Approximate values from a learned model for known or invented materials:

| Compound | Symmetry | Functional | Remark | Result |
|---|---|---|---|---|
| Im-3m V(100)/Fm-3m ThP(100) | - | ML-r²SCAN+rVV10 | this method failed a lab check | W_sep 2.79 J m-2 |
| Co2GeO4 | Pnma | ML-r²SCAN+U and HSE06 | - | static dielectric constant ε_0 8.6 |
| amorphous La0.55Sn0.32Si0.09W0.04O1.77 | - | ML-r2SCAN | a learned potential made the glass | static dielectric constant 19.3 |
| amorphous Si0.76La0.18B0.06O1.88 | - | ML-r²SCAN with HSE06's shift | a learned potential made the glass; this method failed a lab check | predicted band gap energy by the Tauc method 6.60 eV |